Machine-learning estimates, not calculations

We ran ML-estimated DFT-HSE06 on Sn on Hf's site next to Zr on Hf's site in HfO2 (space group Pca21) (remark: shallow levels aren't counted) and found that its (2−/0) thermodynamic transition level above the valence band edge is 4.64 eV.